For Ba$_{0.5}$Ca$_{1.5}$NbCrO$_6$: ML-estimated band-gap energy ≈ 2.42 eV

KInO$_2$ -> ML-estimated band gap: 3.6 electron volts

Regarding ScBiSe$_3$, its ML-estimated band gap E_g is 0.37 electron volts.